1. glassy (HfO$_{2}$)$_{0.726}$(WO$_{3}$)$_{0.221}$(Al$_{2}$O$_{3}$)$_{0.053}$: ML-DFT (r2SCAN) (remark: a learned potential made the glass) static relative permittivity 15.6
2. BaSi6 on AlN(10-10): ML-DFT (r2SCAN) interfacial energy per unit area (γ$_{int}$) 1.20 J m⁻²
3. GaAgGeSiP$_{4}$ [No. 82]: ML-DFT (r2SCAN) Tr(κ$_{L}$)/3 of the isotopically pure material at room temperature (BTE, r2SCAN functional) 11.4 W/m-K
4. InSc$_{8}$Y$_{2}$C$_{6}$ [No. 1]: ML-DFT (r2SCAN) modulus of elasticity in shear 57 GPa
5. a-ZrO$_{2}$–Pt$_{3}$Bi interface: ML-DFT (r2SCAN) (remark: a learned potential made the glass; this method failed a lab check) Φ$_{m}$,eff 4.58 eV
6. Sn4Sb3As3 [R-3m]: ML-r²SCAN+rVV10 formation enthalpy 0.00 eV atom⁻¹
7. I-42d CuAlS2(110) on Fd-3m LaMg2(110): ML-r²SCAN+rVV10 (remark: this method failed a lab check) ideal work of separation (W$_{sep}$) 1.70 J m⁻²
8. melt-quenched amorphous Ni$_{53}$Y$_{19}$P$_{28}$ (at.%): ML-DFT (r2SCAN) (remark: a learned potential made the glass) gravimetric density 6.53 g/cc
9. a-Sn$_{0.6}$Zr$_{0.4}$O$_{2}$/GaN: ML-r²SCAN with hybrid band edges (remark: a learned potential made the glass; this method failed a lab check) conduction-band offset ΔE$_{c}$ (Sn$_{0.6}$Zr$_{0.4}$O$_{2}$ minus GaN) -0.27 eV
10. WNb$_{11}$B$_{12}$(010) surface [No. 44]: ML-DFT (r2SCAN) r2SCAN-calculated oxygen adsorption energy ΔE_O -2.46 eV
11. LaFrO$_{2}$ [No. 194]: ML-DFT (r2SCAN) estimated E$_{g}$ 3.17 eV
12. SrGeSe2 [R-3m]: ML-r²SCAN+rVV10 modulus of elasticity in shear 31.4 GPa
13. In$_{0.75}$Al$_{0.25}$As$_{0.4375}$P$_{0.5625}$–Zn$_{0.625}$Cd$_{0.375}$S$_{0.0625}$Se$_{0.9375}$ heterointerface, strained to InP (001): ML-HSE06 + SOC (remark: this method failed a lab check) barrier height for electrons going from In$_{0.75}$Al$_{0.25}$As$_{0.4375}$P$_{0.5625}$ to Zn$_{0.625}$Cd$_{0.375}$S$_{0.0625}$Se$_{0.9375}$ -0.11 eV
14. V(110) on In2O3(0001) (corundum structure): ML-r²SCAN+rVV10 with HSE06 band edges electron barrier height -0.74 eV
15. Os$_{2}$PdSrSi [No. 4]: ML-hybrid DFT (HSE06) estimated E$_{g}$ 0.00 eV
16. In0.4375Ga0.5625As0.375Sb0.625/In0.125Ga0.875Sb on In0.625Al0.375As(001): ML-HSE06 + SOC (remark: this method failed a lab check) barrier height for electrons going from In$_{0.4375}$Ga$_{0.5625}$As$_{0.375}$Sb$_{0.625}$ to In$_{0.125}$Ga$_{0.875}$Sb 0.41 eV